Estimates for ideal, clean interfaces

Pnnm NiSb2(010) on Fm-3m LiI(100)
functional: ML-r²SCAN+rVV10
remark: this method failed a lab check: work of separation
work of interfacial separation: 0.24 J/m^2

I4/mcm Zr2Si(101) on Pnma IrGe(001)
functional: ML-r²SCAN+rVV10
work of interfacial separation: 3.97 J/m^2

film of hexagonal ZnO (10-10) on TiO<sub>2</sub> (112) (I4<sub>1</sub>/amd)
functional: ML-r²SCAN+rVV10
work of interfacial separation: 0.97 J/m^2

film of orthorhombic CaSc<sub>2</sub>O<sub>4</sub> (001) on rhombohedral NaTlO<sub>2</sub> (10-14)
functional: ML-r²SCAN+rVV10
work of interfacial separation: 0.91 J/m^2